Estimates from a network trained on simulations for possibly hypothetical materials (not calculations)

ML-r2SCAN+rVV10 predicts that Ni2Ge3O8 in C2/m, No. 12 has an estimated band gap of 2.3 eV.
ML-r2SCAN, quasi-harmonic to first order gives YTiP in Pnma a mean linear thermal expansion at 300 K by r2SCAN of 9 10⁻⁶/K.
ML-HSE06 predicts that Mn2O(GaO3) in P2_1/c, No. 14 has an estimated band gap of 2.5 eV.
ML-r2SCAN gives ZrSe in Pnma, No. 62 a mean linear thermal expansion at 300 K of 10 ppm/K.
ML-HSE06 gives CdGd3YSi3O13 in P6_3, No. 173 an estimated band gap of 5.6 eV.
ML-r2SCAN+rVV10 gives CuNiCoSnS4 in P-42_1m, No. 113 an estimated band gap of 0.2 eV.
ML-r2SCAN with hybrid band edges gives a-Ti0.6Al0.4O1.8/1L-MoSe2 (remark: a learned potential made the glass; this method failed a lab check) an electron barrier of 0.4 eV.
ML-r2SCAN predicts that the (01-18) surface plane of Ta3Fe8Pt in R3m, No. 160 has a surface energy of 2.8 J/m2.